Q: What does ML-r2SCAN with HSE06 band edges give for a chlorine atom occupying an oxygen lattice site in tin dioxide (P42/mnm) (remark: further charges may be stable)?
A: The acceptor ionization energy (0/-1) is 3.31 eV.

Q: What does ML-HSE06 give for a barium monovacancy in Ba2Cu2SeSF2 (P4mm) (remark: further charges may be stable)?
A: The acceptor ionization energy (0/-1) is 0.07 eV.

Task: estimate the ML-r2SCAN with HSE06 band edges result for S on Ge's site in TlGaGeS3 (P21/m) (remark: further charges may be stable).
Answer: acceptor ionization energy (0/-1) 0.25 eV

Q: What does ML-r2SCAN+rVV10 with HSE06 band edges give for a lithium atom occupying a magnesium lattice site in magnesium sulfide (F-43m) (remark: further charges may be stable)?
A: The acceptor ionization energy (0/-1) is 1.42 eV.